Estimated by a model fitted to DFT

1. Fm-3m CoSi2(110) on Fd-3m ZrW2(111): ML-r2SCAN+rVV10 W_sep 4.59 J/m2
2. Ti2O(01-11) (P-3m1) with a PtTe2(0001) (P-3m1) overlayer: ML-r2SCAN+rVV10 W_sep 1.6 J/m2
3. Zr(0001) on Li-ended LiAlO2(101) (γ-LiAlO2 structure): ML-r2SCAN+rVV10 (remark: this method failed a lab check: a work of adhesion's change between two substrates) W_sep 1.21 J/m2
4. Bi2O2Se(112) (I4/mmm) with a Cu2CdSiSe4(110) (Pmn21) overlayer: ML-r2SCAN+rVV10 W_sep 0.49 J/m2
5. Ca2GeO4(010) (Pnma) with a LaZn(110) (Pm-3m) overlayer: ML-r2SCAN+rVV10 (remark: this method failed a lab check: work of separation) W_sep 1.31 J/m2
6. Mo2N(101) (I41/amd) with a ScPt(110) (Pm-3m) overlayer: ML-r2SCAN+rVV10 W_sep 3.68 J/m2
7. Ca2Si(011) (Pnma) with a Ba3W2O9(01-12) (R-3c) overlayer: ML-r2SCAN+rVV10 W_sep 0.94 J/m2
8. VN(100) (Fm-3m) with an YNi2(100) (Fd-3m) overlayer: ML-r2SCAN+rVV10 W_sep 2.46 J/m2
9. AuBr(001) (P42/ncm) with a MoSi2(001) (I4/mmm) overlayer: ML-r2SCAN+rVV10 (remark: this method failed a lab check: work of separation) W_sep 0.53 J/m2
10. P6/mmm YCo5(0001) on P63/mmc WSe2(0001): ML-r2SCAN+rVV10 (remark: this method failed a lab check: work of separation) W_sep 1.35 J/m2
11. TaS2(0001) (P63/mmc) with a Co2MnGa(110) (Fm-3m) overlayer: ML-r2SCAN+rVV10 W_sep 1.7 J/m2
12. SrGeTeO6(11-20) (P312) with a Ti3SiC2(0001) (P63/mmc) overlayer: ML-r2SCAN+rVV10 (remark: this method failed a lab check: work of separation) W_sep 5.43 J/m2
13. MoO2(010) (P21/c) with a Ru(10-11) (P63/mmc) overlayer: ML-r2SCAN+rVV10 W_sep 2.6 J/m2
14. Na(110) on MoSi2(001) (molybdenum disilicide structure): ML-r2SCAN+rVV10 (remark: this method has passed no lab check, and failed one on pairs that react) W_sep 1.45 J/m2
15. AlPO4(10-10) (P3121) with an Ag2GeO3(010) (P212121) overlayer: ML-r2SCAN+rVV10 W_sep 0.72 J/m2
16. InSb(110) (F-43m) with a Co(0001) (P63/mmc) overlayer: ML-r2SCAN+rVV10 (remark: this method failed a lab check: work of separation) W_sep 1.81 J/m2